Rough figures, taken from calculations and perturbed at random.

For the upper bound on the 3D migration barrier for interstitial potassium (K_i) diffusion in zircon-type ZrSiO4 (I41/amd, singly positive), the approximate DFT-r2SCAN value is 1.79 eV.
With the approximate DFT-HSE06 functional, the (2−/0) defect level above the top of the valence band for substitutional germanium on the aluminum site paired with interstitial nitrogen in wurtzite AlN (P63mc) works out to about 4.77 eV.
In approximate DFT-HSE06, the complex binding energy (energy cost of separating the pair) for Sb_Sn^{+} + v_O^{0} → (Sb_Sn–v_O)^{+} associated with Sb on Sn's site next to a vacancy of O in rutile SnO2 (P42/mnm) is about 1.09 eV.
The entry for substitutional fluorine on the carbon site paired with a missing silicon atom in 4H-SiC (P63mc) (remark: v_Si can rearrange into a lower defect) records the approximate DFT-HSE06 complex binding energy (energy cost of separating the pair) for F_C^{+} + v_Si^{0} → (F_C–v_Si)^{+} as about 4.40 eV.
The activation energy for diffusion (Ea) for diffusion of tantalum-site palladium via tantalum vacancies in bcc Ta (Im-3m), according to approximate DFT-r2SCAN, is about 3.95 eV.
[approximate DFT-r2SCAN] The free energy of solute segregation to grain boundaries for the Br impurity in Ni at T = 500 K is about -1.13 eV.
For substitutional beryllium on the gallium site paired with substitutional phosphorus on the nitrogen site in wurtzite GaN (P63mc) (remark: Be_Ga–P_N can rearrange into a lower defect), we find the approximate DFT-HSE06 metastable (3+/4+) defect level below the bottom of the conduction band to be about 3.0 eV.
What does approximate DFT-HSE06 give for the complex binding energy (energy cost of separating the pair) for neutral pair from neutral constituents of substitutional zinc on the gallium site paired with lithium at an interstitial site in ZB GaAs? about 1.41 eV.
Density functional theory with approximate DFT-r2SCAN puts the free energy of solute segregation to grain boundaries for the O impurity in Rh at T = 500 K at about -1.26 eV.
